These notes report only estimates from a machine-learned model of what the named methods would give, not calculations or measurements. Some random noise has been added.

For an interstitial S atom in the interfacial region of Al/SiGe(001) (remark: an idealized interface), ML-estimated DFT-r2SCAN gives the segregation energy (dopant energy at the best interface site minus that inside the semiconductor) as -3.09 eV.
The ML-estimated DFT-r2SCAN data give the bulk-to-interface transfer energy (dopant energy at the best interface site minus that in the semiconductor) for an extra Li atom between lattice sites placed at the amorphous In₀.₈Nb₀.₂O₁.₇-on-Si(001) interface (remark: an idealized interface; a learned potential made the glass) as -2.12 eV.
In this work, the segregation energy (negative when the best interface site is more stable than a site inside the semiconductor) for interstitial Mo at the NbGe₂/SiGe(110) interface (remark: an idealized interface) at the ML-estimated DFT-r2SCAN level is about -2.30 eV.
We consider As-site Br paired with In-site Ag in CuAu-I ordered InGaAs₂ (P4̄m2, atomically ordered alloy), for which the ML-estimated DFT-HSE06 E_bind for neutral pair from neutral constituents (energy cost of separating the pair) is 1.7 eV.
Applied to a W substitutional next to Li in an interstitial position in diamond-cubic Ge, ML-estimated DFT-HSE06 gives the binding energy (positive if they attract) (between neutral defects) as 1.1 eV.
For reference, the ML-estimated DFT-HSE06 binding energy (energy released on pairing) for neutral pair from neutral constituents for Ca on Zr's site next to interstitial Mn in monoclinic ZrO2 (P21/c) is about 5.4 eV.
For Pd(111)/tetragonal zirconia-structured HfO₂(101) with an amount of O equivalent to 0.86 ML between film and substrate (remark: not checked against measurements), we find the ML-estimated DFT-r2SCAN relaxed separation work (lower of the values for leaving the impurity on the film or on the substrate) to be about 0.07 J/m^2.
The complex binding energy for neutral defects (isolated defects minus complex) obtained with ML-estimated DFT-HSE06 for a vacancy of Ca next to interstitial N in CaF2 (Fm-3m) is about 5.0 eV.
